Surrogate-model predictions

Formula & Case & Theory & Result \\
\hline
2H-WS2 & Cl-on-S substitution complexed with a Mg-on-W substitution & surrogate HSE & binding energy of the complex for Cl_S⁺¹ + Mg_W⁻¹ ⇌ (Cl_S–Mg_W)⁰ (positive = bound) 1.49 eV \\
fluorite CaF2 & Y-on-Ca substitution complexed with a Ca-site vacancy & surrogate HSE & binding energy of the complex for neutral defects (positive = bound) 7.83 eV \\